These calculated values have been blurred a little, so none is exact.

We report the approximate r2SCAN+rVV10 interface separation energy for AlAsO4(01-12) deposited on OsSi(100) as 2.16 J/m2.
Using approximate HSE06, we find that the association energy (energy released on pairing) for neutral defects for a complex of Al at the Zn position and Si at the Zn position in B4 ZnO is -1.16 eV.
Note on Sb(0001) deposited on SnNb2O6(001) (remark: this method failed a lab check: work of separation): interface separation energy with approximate r2SCAN+rVV10 is about 0.06 J/m2.
System: a complex of F at the O position and Nb at the Ti position in anatase TiO2 (I41/amd, #141); functional: approximate HSE06; association energy (energy released on pairing) for neutral defects: about -0.36 eV.
Within the approximate r2SCAN approximation, the activation energy for diffusion (Ea) for vacancy-assisted diffusion of substitutional Mn on Rh sites in Rh (Fm-3m, #225, fcc) takes the value about 3.38 eV.
The approximate r2SCAN impurity energy at the interface relative to the Si interior for Zn_Ge or Zn_Si at the Ge/Si(110) interface (0.8×10¹⁴ cm⁻²) is -0.86 eV.
